Machine-learning estimates for known or invented materials:

rhombohedral Ge1 O1 Sc2 (R-3m, rhombohedral) by ML-r²SCAN => zero-point energy correction 44.4 meV per atom
rhombohedral Al6 Co7 Cr4 Mo4 Ni9 (R-3, rhombohedral) by ML-r²SCAN => bare Drude plasma energy 1.85 eV
triclinic Ca1 Cu4 O10 Ta2 (P-1, triclinic) by ML-GW (G₀W₀@HSE06) => estimated min. direct gap 3.75 eV
Ba3Mg3Zr6Cu3Si6C2 (C2/m) by ML-r²SCAN => mean acoustic wave velocity 3.47 km s⁻¹